Task: estimate the ML-r²SCAN result for a (0001)-oriented surface of Eu4Ag4Mo2O11 [P-3m1, #164].
Answer: work function 4.23 eV

Q: What does ML-r2SCAN+rVV10 give for Bi(0001) on NbB(111) (CrB structure) (remark: this method failed a lab check)?
A: The work of separation is 1.32 J/m².